Compound & Space group & Theory & Hole effective mass [m₀] \\
\hline
orthorhombic LaBi3V4O16 & C222, No. 21 & ML-r2SCAN & 1.78 \\
monoclinic TeH2CN2O2 & C2/c, No. 15 & ML-r2SCAN+rVV10 & 1.70 \\
orthorhombic Cs2KTlSb2 & Ibam, No. 72 & ML-r2SCAN+rVV10 & 1.07 \\
Ba2GeTiN4 & P4mm & ML-r2SCAN & 1.01 \\